Approximate values from a learned model for known or invented materials.

- Bi2Ti3O9 in P21, No. 4: ML-r2SCANh ΔE_f -2.6 eV per atom